# A fitted model's guesses

formula, symmetry, method, interband imaginary permittivity ε″ at 5 eV
Hf6CN2, P-31m, ML-r²SCAN, 7.61
HfZrPd4Zn2, P4/mmm, ML-r²SCAN, 11.0
SrCa2InC, P4/mmm, ML-r2SCAN+rVV10, 3.96
ScTi3Zn4, "P4/mmm, tetragonal", ML-r²SCAN, 6.94
ZrNb3GaPd27, "Pm, monoclinic", ML-r²SCAN, 6.85
AmNi, Fm-3m, ML-r2SCAN+rVV10, 6.25
Ni3Ir2Pt, Cmc21, ML-r²SCAN, 5.68
Sr2Ag6RhGe, "Pmma, orthorhombic", ML-r²SCAN, 3.96
MnPtCuZn, F-43m, ML-r²SCAN, 6.68
MgZnPtGa, "F-43m, cubic", ML-r²SCAN, 6.14
Ca4La2Y3Si12, Immm, ML-r²SCAN, 8.6
Mo5Mn, P4/mmm, ML-r²SCAN, 17.0
In2ZrGa, Pmmn, ML-r²SCAN, 10.0
Nb6InAs2, "P-62m, hexagonal", ML-r²SCAN, 10.7
Ti2Nb4Co4W5, "P-3m1, trigonal", ML-r²SCAN, 15.6
Y2Ru2Si2C, "C2/m, monoclinic", ML-r²SCAN, 8.37
Ni6AgZn5, "Immm, orthorhombic", ML-r²SCAN, 7.55
Zn2ZrAl, "Fm-3m, cubic", ML-r²SCAN, 11.8
Ba2PtN, "I-42d, tetragonal", ML-r2SCAN+rVV10, 4.49
ZrV2Ru3, "P4/mmm, tetragonal", ML-r²SCAN, 12.6
PdAuHg3, "P21/m, monoclinic", ML-r²SCAN, 4.46
ScSbS, "P4/nmm, tetragonal", ML-r²SCAN, 8.5
Sc2AgBi2, "P4/mbm, tetragonal", ML-r²SCAN, 8.15
V3Ir4, "I4/mmm, tetragonal", ML-r²SCAN, 10.7
PtIr2Zn8, "Immm, orthorhombic", ML-r²SCAN, 8.41
PrGa3, "Pm-3m, cubic", ML-r²SCAN, 7.33
BaCa2As, "Cmcm, orthorhombic", ML-r²SCAN, 4.41
CoSn3, Cmmm, ML-r²SCAN, 7.57
Sr4In2Cu3Rh, "Immm, orthorhombic", ML-r²SCAN, 3.36
AlTi3, "I4/mmm, tetragonal", ML-r²SCAN, 6.43
Ti4GaSiC2, "P-6m2, hexagonal", ML-r²SCAN, 12.1
Ce15TiCo2Sn11Sb2, "R-3m, rhombohedral", ML-r²SCAN, 9.1